formula & symmetry & case & functional & remark & result \\
\hline
Y3TiO6 & Iba2 & - & ML-r²SCAN & - & predicted VBM–CBM gap 0.57 eV \\
glassy SiAsSbTe (atomic ratio Si:As:Sb:Te = 16:42:15:27) & - & - & ML-r²SCAN & a learned potential made the glass & dielectric constant κ (static) 20.2 \\
glassy GeSiS (atomic ratio Ge:Si:S = 18:10:72) & - & - & ML-HSE06 & a learned potential made the glass & predicted band gap (tail states excluded) 3.25 eV \\
La2Rh & Fm-3m, #225 & - & ML-r²SCAN & - & shear modulus μ 12.0 GPa \\
amorphous Ge22Se39Te39 & - & - & ML-r2SCAN+D3 & a learned potential made the glass & ΔE_form -0.04 eV atom⁻¹ \\
Au3Ga2Y & Imma, #74 & - & ML-r²SCAN & - & bulk modulus K 109 GPa \\
GeMoO4 & P-1, #2 & temperature: 300 K & ML-r²SCAN & - & isotopically pure κph 20.1 W/(m K) \\
orthorhombic K2S3(110) with a monazite-type LaVO4(010) overlayer & - & - & ML-r2SCAN+rVV10 & this method failed a lab check & ideal work of separation 0.46 J m-2 \\
AlN(10-10)/CaAl2 interface & - & - & ML-r2SCAN with HSE06 band edges & this method failed a lab check & electron injection barrier 2.42 eV \\
glassy Si30Al5.3O58.2N6.5 & - & - & an ML model of a learned potential & - & ρ_mass 2.36 g/cm^3 \\
diamond(111)/HfGe2 interface & - & - & ML-r²SCAN & - & interface energy per unit area 2.63 J m-2 \\
B14C6CaMo3V12 & Amm2, #38 & - & ML-r²SCAN & - & shear modulus μ 193 GPa \\